Machine-learning estimates, not calculations

Crystal & Functional & Remark & W_sep [J/m²] \\
\hline
P63/mmc Ru(10-10) on Pnma PtGe(101) & estimated r²SCAN+rVV10 & - & 4 \\
cubic Ir(111) grown on B2 ErMg(110) & estimated r²SCAN+rVV10 & - & 4.4 \\
Pb(111) on S-ended Ti2SC(0001) (211 MAX structure) & estimated r²SCAN+rVV10 & this method has passed no lab check, and failed one on pairs that react & 0.9 \\
body-centered tetragonal In(110) grown on tetragonal MnF2(110) & estimated r²SCAN+rVV10 & this method failed a lab check: work of separation & 0.6 \\
Pt3Sn(111) deposited on caesium chloride-structured RuSi(110) & estimated r²SCAN+rVV10 & this method has passed no lab check, and failed one on pairs that react & 3.2 \\
monoclinic NbAs2(001) grown on cubic CdF2(110) & estimated r²SCAN+rVV10 & this method failed a lab check: work of separation & 2 \\
cubic V3Sb(100) grown on hexagonal Re(0001) & estimated r²SCAN+rVV10 & - & 4.5 \\
α-Ta(100) grown on tetragonal ZrO2(100) & estimated r²SCAN+rVV10 & this method failed a lab check: work of separation & 2.4 \\